Values estimated by a neural network for known or invented materials (not simulated directly).

ML-DFT-HSE06 run on amorphous gallium-germanium-arsenic-tellurium-selenium (11 at.% Ga, 9 at.% Ge, 30 at.% As, 43 at.% Te and 7 at.% Se) (remark: a learned potential made the glass) finished: predicted gap without tail states = 1.48 eV
ML-DFT-HSE06 run on amorphous As16Sb12Se45Te27 (remark: a learned potential made the glass) finished: predicted gap without tail states = 1.57 eV
ML-r2SCAN+D3 run on amorphous Ge22Se78 (remark: a learned potential made the glass) finished: predicted gap without tail states = 1.77 eV
ML-r2SCAN+D3 run on amorphous germanium-tellurium (48 at.% Ge and 52 at.% Te) (remark: a learned potential made the glass) finished: predicted gap without tail states = 0.96 eV
ML-DFT-r2SCAN run on a-La33.1Al10.5O38.3N18 (remark: a learned potential made the glass) finished: predicted band gap including tail states = 2.48 eV
ML-DFT-HSE06 run on amorphous gallium-silicon-selenium (20 at.% Ga, 9 at.% Si and 71 at.% Se) (remark: a learned potential made the glass) finished: predicted gap without tail states = 2.13 eV
ML-DFT-HSE06 run on non-crystalline GeAlON (21 at.% Ge, 19.4 at.% Al, 36.3 at.% O and 23.2 at.% N) (remark: a learned potential made the glass) finished: predicted band gap including tail states = 3.67 eV
ML-DFT-r2SCAN run on a-Ti-Si-Sr-O (cation ratio Ti:Si:Sr = 67:18:15) (remark: a learned potential made the glass) finished: predicted band gap including tail states = 3.06 eV